Machine-learning estimates for real and hypothetical materials (not simulated directly):

With an ML model of the study of adsorption in HSE06 (starting from r²SCAN+rVV10's structures), we obtain for the (10-14) In₂ZrTeO₆ surface (R-3, #148) an adsorption energy of CO by HSE06 of -0.4 eV.